ML estimates for real and hypothetical materials (not calculations):

amorphous Zr81Ni19 oxide by ML-r2SCAN (remark: a learned potential made the glass) -> ε(0) 22.9